Task: estimate the ML-r²SCAN+U+rVV10 result for Fe9Si12B3O40NH8 (Cm).
Answer: saturation magnetisation μ_0M_s 0.05 T